Surrogate-model predictions

We ran estimated r2SCAN+rVV10 on Y(0001) in contact with MgGa2O4(001) (remark: this method failed a lab check: a work of adhesion's change between two substrates) and found that its interfacial work of separation is 2.06 J/m^2.
We ran estimated r2SCAN+rVV10 on a film of LiGa(100) on SrTl(110) and found that its interfacial work of separation is 1.27 J/m^2.
We ran estimated r2SCAN+rVV10 on Pbam Y4C5(010) on Im-3m Mo(100) and found that its interfacial work of separation is 4.04 J/m^2.
When a film of Cs(110) on CuAu(001) is calculated with estimated r2SCAN+rVV10, the interfacial work of separation is 1.04 J/m^2.